ε-Co (#213), dilute solid solution of strontium by ML-r²SCAN → heat of solution from its element 4.15 eV